Machine-learning estimates, not calculations

compound  method  remark  work of separation [J/m²]
holmium monotelluride (100) (Fm-3m)/Th2N2Te(103) (I4/mmm) interface  ML-estimated r²SCAN+rVV10  this method failed a lab check: work of separation  1.07
V2B3(111) (Cmcm)/Ag3Sn(021) (Pmmn) interface  ML-estimated r²SCAN+rVV10  -  2.07
MgPd(110) (Pm-3m)/dicalcium germanide (100) (Pnma) interface  ML-estimated r²SCAN+rVV10  this method failed a lab check: work of separation  1.29
beryllium oxide (0001)A (P6_3mc)/MgPdF6(01-12) (R-3) interface  ML-estimated r²SCAN+rVV10  -  0.66
AuSn4(001) (Ccce)/carbon(111) (Fd-3m) interface  ML-estimated r²SCAN+rVV10  this method failed a lab check: work of separation  2.77
Ti3InN(100) (Pm-3m)/TbHg(110) (Pm-3m) interface  ML-estimated r²SCAN+rVV10  -  2.66
V8N(100) (P4_2/mnm)/platinum diarsenide (110) (Pa-3) interface  ML-estimated r²SCAN+rVV10  this method failed a lab check: work of separation  4.12
yttrium disilicide (103) (I4_1/amd)/zinc selenide (110) (F-43m) interface  ML-estimated r²SCAN+rVV10  this method failed a lab check: work of separation  0.56
dihafnium silicide (211) (I4/mcm)/silver(100) (Fm-3m) interface  ML-estimated r²SCAN+rVV10  -  2.64
Fm-3m YSe(100) on Pa-3 PdAs2(110)  ML-estimated r²SCAN+rVV10  -  1.68
Fd-3m ZnGa2O4(100) on R-3m CuCrO2(1-102)  ML-estimated r²SCAN+rVV10  -  2.14
diniobium carbide (100) (Pnma)/AlInAs2(001) (P-4m2) [zincblende (100)] interface  ML-estimated r²SCAN+rVV10  this method failed a lab check: work of separation  2.59